These calculated values have been blurred a little, so none is exact.

For O on N's site next to S on N's site in wurtzite GaN (P63mc), the metastable transition level below conduction band (+1/0) expected from approximate HSE06 hybrid DFT is about 0.81 eV.
In approximate HSE06 hybrid DFT, the migration barrier (along [0 1 0]) associated with interstitial vanadium diffusion in Al2O3 (C2/m, θ-phase, triply positive, unpaired electrons: 2) is 0.47 eV.
In this work, the electron barrier from the lower sheet into the upper for phosphorene on antimonene at the approximate r2SCAN+rVV10 with HSE06 band edges level is about -0.75 eV.
For the metastable transition level above valence band (0/-1) for B at the Si position next to Mg at the Si position in β-N4Si3 (P63/m), the approximate r2SCAN meta-GGA value is about 0.0 eV.
The approximate HSE06 hybrid DFT data give the migration barrier (within the (0 0 1) plane) for the S–vacancy pair moving on the O sublattice in La2O3 (P-3m1, hexagonal, net charge 0) (remark: At the highest saddle the closed shell isn't the lowest electronic state; In r2SCAN a state with 2 unpaired electrons is lower at the lowest form or the saddle, and no path was calculated in it) as about 3.11 eV.
Applied to Ge at the Al position next to Zr at the Al position in w-AlN, approximate r2SCAN meta-GGA gives the lowest energy found relative to the nearest pair (charge +2, 4.37 Å apart) as about -0.39 eV.
In the approximate HSE06 hybrid DFT description of Sn in place of Ga or In at the interface of In0.5Ga0.5P on GaAs(001) (1.56×10¹⁴ per cm²), the energy relative to the main interface site (in place of Ga, in the interior of GaAs) is about 0.00 eV.
The short answer is that the approximate r2SCAN meta-GGA lowest energy found relative to the nearest pair (charge -1, 4.63 Å apart) for Ge on Zr's site next to N on O's site in monoclinic ZrO2 (P21/c) is about 0.39 eV.
For N at the O position next to an O vacancy in β-Ga2O3 (C2/m), the approximate r2SCAN meta-GGA metastable transition level above valence band (0/-1) is about 1.97 eV.
The approximate r2SCAN with HSE06 band edges prediction for the hole barrier of GaSb (001) covered by VPt (remark: this method failed its lab check) is about 0.67 eV.
Our approximate HSE06 hybrid DFT estimate of the binding energy (positive if they attract) (Fermi level at mid-gap) for C at the Al position next to H at an interstitial site in α-Al2O3 is 2.6 eV.
In this work, the transition level above valence band (+1/0) for Mg at the Al position next to an O vacancy in rhombohedral AlLaO3 at the approximate HSE06 hybrid DFT level is 3.90 eV.
